Estimates, from a fitted model

# ML-estimated lattice thermal conductivity [W/(m K)]; ML-estimated bulk modulus [GPa]
YbRh1.8Ni0.2Si2 [I4/mmm] | 7.8 173
Hf₄TeSe₂ | 4.07 81
YNi₀.₁₄Co₃.₈₆Si | 7.3 151
Y0.182Yb0.728Fe4P11.97 [Im-3] | 7.7 149
ScAl₁₃ [No. 226] | 4.21 80
CsAg₇Se₄ | 0.226 44.5
ZrFeAg₂S₄ | 1.03 65
FeAs₆Ir | 8.2 131